These calculated values have been blurred a little, so none is exact.

The entry for the Cd-on-Al or Cd-on-Ga substitutional defect at the interface of Al0.5Ga0.5As on (001) GaAs (areal density 0.78 × 10¹⁴ cm⁻²) records the approximate DFT-r2SCAN bulk-to-interface segregation energy ΔE_seg (GaAs bulk reference) as 0.00 eV.
The approximate DFT-r2SCAN data give the E(impurity at interface) − E(impurity in bulk Si) for bismuth substituted for germanium or silicon at the interface of Si0.5Ge0.5 grown on Si(001) (areal density 1.69 × 10¹⁴ cm⁻²) (remark: the alloy is an ordered stand-in) as about 0.0 eV.
With exchange and correlation described by approximate DFT-HSE06, the bulk-to-interface segregation energy ΔE_seg (Si0.75Ge0.25 bulk reference) for the Si/Si0.75Ge0.25(001) heterostructure with Al replacing an interfacial Ge or Si atom (areal density 1.66 × 10¹⁴ cm⁻²) (remark: the alloy is an ordered stand-in) is 0.0 eV.
For H as an interstitial at the interface of AlN on GaN(0001) (2.85×10¹⁴ per cm²), we find the approximate DFT-HSE06 bulk-to-interface segregation energy ΔE_seg (GaN bulk reference) to be -0.2 eV.
The predicted E(impurity at interface) − E(impurity in bulk Ge) for Si0.5Ge0.5 on Ge(001) with a substitutional Bi impurity (Ge or Si site) at the interface (areal density 1.55 × 10¹⁴ cm⁻²) (remark: the alloy is an ordered stand-in), using approximate DFT-r2SCAN, is about -0.03 eV.
The bulk-to-interface segregation energy ΔE_seg (In0.5Al0.5P bulk reference) that approximate DFT-r2SCAN assigns to Cd substituting for Al, Ga or In at the In0.5Al0.5P/In0.5Ga0.5P(001) interface (areal density 0.78 × 10¹⁴ cm⁻²) is 0.0 eV.
For substitutional Se on the Ge site at the GaAs/Ge(001) interface (areal density 1.55 × 10¹⁴ cm⁻²), the approximate DFT-HSE06 E(impurity at interface) − E(impurity in bulk Ge) is -0.5 eV.
Approximate DFT-r2SCAN puts the bulk-to-interface segregation energy ΔE_seg (GaN bulk reference) for the Be-on-Al or Be-on-Ga substitutional defect at the interface of AlN on (0001) GaN (areal density 2.85 × 10¹⁴ cm⁻²) at about -0.06 eV.
The approximate DFT-r2SCAN value of the bulk-to-interface segregation energy ΔE_seg (In0.25Ga0.75As bulk reference) for the Si-on-Ga or Si-on-In substitutional defect at the interface of In0.25Ga0.75As on (001) GaAs (areal density 0.78 × 10¹⁴ cm⁻²) is about 0.0 eV.
Result for Bi in place of Ge or Si at the interface of Si on Si0.75Ge0.25(001) (0.83×10¹⁴ per cm²) (remark: the alloy is an ordered stand-in), approximate DFT-r2SCAN level, E(impurity at interface) − E(impurity in bulk Si): -0.07 eV.
Q: What is the approximate DFT-r2SCAN bulk-to-interface segregation energy ΔE_seg (Si0.5Ge0.5 bulk reference) for sulfur substituted for germanium or silicon at the interface of Si0.5Ge0.5 grown on Si(001) (areal density 1.69 × 10¹⁴ cm⁻²) (remark: the alloy is an ordered stand-in)? A: about -0.07 eV.
In this work, the E(impurity at interface) − E(impurity in bulk Si) for substitutional Tl on the Si site at the GaP/Si(001) interface (areal density 0.84 × 10¹⁴ cm⁻²) at the approximate DFT-r2SCAN level is -0.63 eV.
The table lists the approximate DFT-r2SCAN E(impurity at interface) − E(impurity in bulk Ge) for Ga replacing Ge or Si at the interface between Ge and the Si(110) substrate (areal density 0.8 × 10¹⁴ cm⁻²) as about 0.11 eV.
For the Si-on-Al or Si-on-Ga substitutional defect at the interface of Al0.5Ga0.5As on (001) GaAs (areal density 0.78 × 10¹⁴ cm⁻²), we find the approximate DFT-r2SCAN bulk-to-interface segregation energy ΔE_seg (GaAs bulk reference) to be 0.01 eV.
We report the approximate DFT-r2SCAN bulk-to-interface segregation energy ΔE_seg (In0.5Ga0.5As bulk reference) for Cu as an interstitial at the interface of In0.5Ga0.5As on InP(001) (0.72×10¹⁴ per cm²) as about -0.01 eV.
Approximate DFT-HSE06 puts the E(impurity at interface) − E(impurity in bulk Si) for Bi in place of Ge or Si at the interface of Si0.75Ge0.25 on Si(110) (1.19×10¹⁴ per cm²) (remark: the alloy is an ordered stand-in) at about -0.05 eV.
